Y2Ag3ScS6 (space group C2/m, no. 12) / ML-r2SCAN+rVV10 / density ρ: 4.76 g cm⁻³
Sc7In3 (space group P2_1/m, no. 11) / ML-r2SCAN / density ρ: 4.71 g cm⁻³
Mg2Pd2Be (space group P4/mbm, no. 127) / ML-r2SCAN / density ρ: 5.92 g cm⁻³
La12U3FeS10 (space group Cm, no. 8) / ML-r2SCAN / density ρ: 6.55 g cm⁻³